Task: estimate the ML-PBEsol result for the (130) surface of RbAl(SO4)2 (Imm2).
Answer: E_vac − E_VBM 7.26 eV

Task: estimate the ML-r²SCAN+rVV10 with HSE06 band edges result for the ML GaTe/Ga(010) interface (remark: this method failed a lab check).
Answer: barrier height ΦBn 0.66 eV

Q: What does ML-r²SCAN+rVV10 with HSE06 band edges give for P on C's site in C14H19N7 (P-1) (remark: further charges may be stable)?
A: The trap level Et − Ev (+/0) is 1.50 eV.

Task: estimate the ML-r²SCAN+rVV10 result for monoclinic KLiMg2Si4O10H2 (C2/m, monoclinic).
Answer: shear elastic modulus 34.4 GPa

Q: What does ML-r2SCAN give for HfMg7Ga5Co37 (C2/m)?
A: The predicted energy band gap is 0.00 eV.

Q: What does ML-r²SCAN+rVV10 give for Bi4HgS7 (Cm)?
A: The effective hole mass is 0.93 m0.

Q: What does ML-HSE06 + SOC give for CdSe/In0.5Al0.5As0.6875P0.3125 on GaSb(001) (remark: this method failed a lab check)?
A: The valence-band edge of the first layer above that of the second layer is -0.64 eV.

Task: estimate the ML-r²SCAN+rVV10 result for the ML SnS2/HfSiS interface.
Answer: work of separation without relaxation 0.24 J/m²

Q: What does an ML model of a dielectric-dependent hybrid + SOC give for a BiIn0.75Lu0.25O3/La0.5Bi0.5In0.5Y0.5O3 heterostructure, pseudomorphic on SrHf0.5Sn0.5O3(001) (remark: this method failed a lab check)?
A: The valence-band edge of the first layer above that of the second layer is 0.09 eV.

Task: estimate the ML-r2SCAN result for S and Mn on each other's sites in Mn6S (P-1) (charge: 0).
Answer: formation energy of a close antisite pair 1.63 eV

Task: estimate the ML-r2SCAN result for a stack with a mixed oxide of cerium (75%) and niobium (25%) between amorphous SiO2 and amorphous HfO2 (remark: a learned potential made the glass; this method failed a lab check; the HfO2 is largely crystalline).
Answer: threshold voltage shift ΔVth -0.467 V

Task: estimate the ML-DD-RSH-CAM result for Sn on Ga's site in InGaP2 (R3m) (remark: further charges may be stable).
Answer: trap level Et − Ev (+/0) 1.56 eV

Task: estimate the ML-r2SCAN result for tetragonal MgPtIn5 (P4/mmm, tetragonal).
Answer: plasma frequency 6.63 eV

Q: What does ML-r²SCAN+rVV10 give for monoclinic F2O5 (P21/c, monoclinic)?
A: The CBM effective mass is 4.9 m0.

Q: What does ML-HSE06 + SOC give for an In0.5Ga0.5As0.9375Sb0.0625/In0.1875Al0.8125As0.9375Sb0.0625 heterostructure, pseudomorphic on Si(001) (remark: this method failed a lab check)?
A: The conduction-band edge of the second layer above that of the first layer is 0.27 eV.

Task: estimate the ML-r²SCAN with hybrid band edges result for amorphous Nd2O3 on monolayer MoS2 (remark: a learned potential made the glass; this method failed a lab check; 4f levels left out).
Answer: electron barrier height 3.40 eV

Task: estimate the ML-r²SCAN with hybrid band edges result for a film of amorphous Ca0.5Y0.5O1.71N0.19 on Ge (remark: a learned potential made the glass; this method failed a lab check).
Answer: electron barrier height 2.28 eV

Q: What does ML-r2SCAN give for the neutral nitrogen vacancy in trigonal Nb3GaCN (P-3m1, trigonal) (nitrogen chemical potential at its upper limit)?
A: The formation enthalpy is 2.36 eV.

Q: What does ML-r²SCAN+rVV10 give for triclinic C14H11Br2N3O2 (P-1, triclinic)?
A: The CBM effective mass is 6.8 m0.

Task: estimate the ML-r²SCAN+rVV10 with HSE06 band edges result for Pna21 ZnSiN2(010) on P-3m1 AgScSe2(10-10).
Answer: valence-band edge of the film above that of the substrate -2.00 eV

Task: estimate the ML-r2SCAN result for triclinic UGeC (P1, triclinic).
Answer: predicted energy band gap 0.00 eV

Task: estimate the ML-r2SCAN result for rhombohedral Ba2La6O7 (R-3m, rhombohedral).
Answer: predicted energy band gap 0.00 eV

Task: estimate the ML-r²SCAN+rVV10 result for NaTbF4 (P-1).
Answer: K0 79 GPa

Task: estimate the ML-HSE06 result for tetragonal BaB2O4 (P4122, tetragonal).
Answer: ε∞ 2.69

Task: estimate the ML-r²SCAN+rVV10 result for a dilute V solute in rhombohedral Bi (R-3m, rhombohedral).
Answer: solution energy E_sol (elemental solute reference) 1.65 eV

Task: estimate the ML-r2SCAN result for PdCoO2 on AlGaN2(000-1).
Answer: specific interfacial energy -2.65 J/m²

Task: estimate the ML-PBEsol result for a (10-10)-oriented surface of hexagonal Nb2GeC (P63/mmc, hexagonal).
Answer: E_vac − EF 4.03 eV

Task: estimate the ML-r2SCAN result for melt-quenched amorphous 28.9La2O3-55.3TiO2-13.2ZrO2-2.6Nb2O5 (mol%) (remark: a learned potential made the glass).
Answer: zero-frequency dielectric constant 24.6

Task: estimate the ML model of a dielectric-dependent hybrid + SOC result for NaTaO3/CaSnO3 on Ca0.5Pb0.5Zr0.5Ge0.5O3(001) (remark: this method failed a lab check).
Answer: valence-band edge of the first layer above that of the second layer 0.56 eV

Task: estimate the ML-r²SCAN with HSE06's shift result for amorphous As37Ta41Se22 (remark: a learned potential made the glass; this method failed a lab check).
Answer: predicted optical band gap (Tauc) 2.08 eV

Q: What does ML-r2SCAN give for the (102) surface of LiSmBi2 (P4/nmm)?
A: The E_vac − EF is 3.88 eV.

Task: estimate the ML model of the study of a defect (r²SCAN, against HSE06's band edges) result for interstitial H in SrTm2O4 (Cmcm) (remark: further charges may be stable).
Answer: defect formation energy at mid-gap under the most favorable growth conditions 0.31 eV